At the ML-DFT-HSE06 level, Ir2Zr3Na8Se13 (C2) shows an estimated Eg of 2.04 eV.